{"formula": "Y₆IrSe₅", "sg": "C2/m", "xc": "ML-r2SCAN+D4", "G [GPa]": 40.8}
{"formula": "U5Sb3", "sg": "P63/mcm", "xc": "ML-r2SCAN+rVV10", "G [GPa]": 37.1}
{"formula": "ordered NbSe₁.₅S₀.₅", "sg": "P3m1", "xc": "ML-r2SCAN+rVV10", "G [GPa]": 28.1}
{"formula": "Hf5Bi4", "sg": "I4/m", "xc": "ML-r2SCAN meta-GGA", "G [GPa]": 27.4}
{"formula": "CaMn₂InC", "sg": "Cmcm", "xc": "ML-r2SCAN meta-GGA", "G [GPa]": 44.0}
{"formula": "Na₉Zn₄Sb₂RuO₁₆", "sg": "P2₁/c", "xc": "ML-r2SCAN meta-GGA", "G [GPa]": 54}
{"formula": "HgMn2Se4", "sg": "I41/amd", "xc": "ML-DFT (PBEsol)", "G [GPa]": 16.6}
{"formula": "K₄DyY₃AlP₉", "sg": "P-3m1", "xc": "ML-r2SCAN meta-GGA", "G [GPa]": 29.0}
{"formula": "BaSrSn4", "sg": "P3", "xc": "ML-r2SCAN meta-GGA", "G [GPa]": 19.9}
{"formula": "Ra₅Sr₄As₂", "sg": "P-3m1", "xc": "ML-r2SCAN+D4", "G [GPa]": 6.2}
{"formula": "Ba₇Sn₂TeO₁₄", "sg": "C2/c", "xc": "ML-r2SCAN meta-GGA", "G [GPa]": 42.4}
{"formula": "Rb₂Nb₃HgI₈F₄", "sg": "I4/mmm", "xc": "ML-r2SCAN meta-GGA", "G [GPa]": 6.8}
{"formula": "Ca3Pd3In", "sg": "Cmcm", "xc": "ML-r2SCAN meta-GGA", "G [GPa]": 22.6}
{"formula": "BaGaTeO₆", "sg": "P-31c", "xc": "ML-r2SCAN meta-GGA", "G [GPa]": 30.6}
{"formula": "ZrMgIn", "sg": "P-62m", "xc": "ML-r2SCAN meta-GGA", "G [GPa]": 45.7}
{"formula": "Mg₂RhZn", "sg": "Cmcm", "xc": "ML-r2SCAN meta-GGA", "G [GPa]": 38.1}